# ML estimates for real and hypothetical materials (not simulated directly)

We ran ML-r²SCAN+rVV10 on a neutral Au vacancy (VAu) in Au4 Se5 Sn1 (I4/m, tetragonal) (Au-rich growth conditions) and found that its E$_{f}$ is 0.4 eV.
When La2 O6 Ru1 Te1(310) (C2/m, monoclinic) is calculated with ML-r²SCAN, the ionization potential (IP) is 4.0 eV.
When Ba1 Mo1 N4 Zn2 (P3$_{1}$21, trigonal) is calculated with ML-r²SCAN, the predicted electronic band gap is 2.1 eV.
We ran ML-r²SCAN on Cu2Sb on InP(110) and found that its specific interfacial energy is 0.6 J m⁻².
When In$_{0.75}$Ga$_{0.25}$As$_{0.5625}$P$_{0.4375}$/Ga$_{0.625}$In$_{0.375}$P, strained to AlAs$_{0.375}$Sb$_{0.625}$ (001) is calculated with ML-HSE06+SOC (remark: this method failed a lab check), the CBM of In$_{0.375}$Ga$_{0.625}$P relative to In$_{0.75}$Ga$_{0.25}$As$_{0.5625}$P$_{0.4375}$ is 0.4 eV.
We ran ML-HSE on Ba2 Br1 Co2 O11 Sb1 Sr2 Ta1 (I4$_{1}$, tetragonal) and found that its predicted electronic band gap is 3.0 eV.
We ran ML-r²SCAN on amorphous Zn60B40 oxynitride with 47% N (remark: a learned potential made the glass) and found that its DC dielectric constant is 10.
We ran ML-DD-RSH-CAM on Zn on the Cu site (ZnCu) in Cd1 Cu2 Si1 Te4 (I$\bar{4}$2m, tetragonal) (remark: further charges may be stable) and found that its (+/0) donor level above the valence band is 1.5 eV.
When O4 Ta1 Ti1 (Pmc2$_{1}$, orthorhombic) is calculated with ML-r²SCAN, the K$_{0}$ is 180 GPa.
We ran ML-r²SCAN+rVV10 with HSE06 band edges on a film of Zn (0001) on HfGeO$_{4}$ (001) and found that its electron injection barrier is 1.3 eV.
We ran ML-r²SCAN on an isolated Co solute atom in W (Im$\bar{3}$m, cubic) and found that its solution enthalpy referenced to the pure solute element is 1.2 eV.
We ran ML-r²SCAN on an isolated Se solute atom in Hf (P6/mmm, hexagonal) and found that its solution enthalpy referenced to the pure solute element is -0.4 eV.